{"formula": "Mo(110)–SnO2(100) (rutile structure) interface", "xc": "ML-r²SCAN+rVV10", "remark": "this method failed a lab check", "work of separation [J/m²]": 3.60}